Predictions of a model fitted to DFT for real and hypothetical materials.

ML-r2SCAN+U predicts that Ba2BCu2NbO8 in P4/mmm has an estimated least direct gap of 1.39 eV.
ML-DFT-HSE06 predicts that Rb2SiTeMoAs2 in R3m has an estimated least direct gap of 1.19 eV.
ML-DFT-HSE06 gives Cs6Ni3SbAsP4 in Amm2 an estimated least direct gap of 1.61 eV.
ML-DFT-HSE06 predicts that Sr4Sc2Ta2Se9S3 in P21/c has an estimated least direct gap of 1.52 eV.
ML-DFT-HSE06 predicts that Cs2KH3 in Immm has an estimated least direct gap of 3.45 eV.
ML-DFT-HSE06 gives Ga3Cr5O12 in R3 an estimated least direct gap of 4.57 eV.
ML-r2SCAN+rVV10 gives K2TeO2 in Cmc21 an estimated least direct gap of 2.23 eV.
ML-r2SCAN+rVV10 predicts that Si28H30NiFe4O8 in P-1 has an estimated least direct gap of 1.46 eV.
ML-DFT-r2SCAN predicts that Al2Mo3N6 in Cm has an estimated least direct gap of 0.94 eV.
ML-r2SCAN+rVV10 predicts that Cs3Eu2I2Br5 in I4/mmm has an estimated least direct gap of 1.25 eV.
ML-DFT-PBEsol gives Cs2TlInF6 in R-3 an estimated least direct gap of 4.35 eV.
ML-r2SCAN+rVV10 predicts that Cs2PdCl4 in P4/mmm has an estimated least direct gap of 1.96 eV.
ML-DFT-HSE06 gives NaLuHg6S8 in R-3m an estimated least direct gap of 1.74 eV.
ML-DFT-HSE06 gives BaNaTaNbPO9 in P-1 an estimated least direct gap of 4.85 eV.
ML-DFT-HSE06 predicts that Cu4Sc4OS7 in P1 has an estimated least direct gap of 2.26 eV.
ML-DFT-r2SCAN predicts that EuHf(PO4)2 in C2/m has an estimated least direct gap of 0.87 eV.